Estimated by a model fitted to DFT

ML-predicted HSE06 predicts that Hf substituting for Zr as a nearest neighbour of the Si_O substitutional defect in monoclinic ZrO2 in P21/c (remark: shallow levels aren't counted) has a -1/-2 level, VBM-referenced of 3.31 eV.